A fitted model's guesses for materials that may not exist:

MgCuIr (Cmcm); ML-r2SCAN; predicted E_gap: 0.00 eV